A fitted model's guesses for possibly hypothetical materials (not calculations):

We ran ML-r2SCAN+rVV10 with HSE06 band edges on LuPO4 (100) covered by Cr2AlC (10-10) (remark: this method failed a lab check) and found that its n-type barrier height is 3.12 eV.
We ran ML-DFT-r2SCAN on amorphous Hf33.4Mg7.3O29.6N29.6 (remark: a learned potential made the glass) and found that its static relative permittivity is 23.1.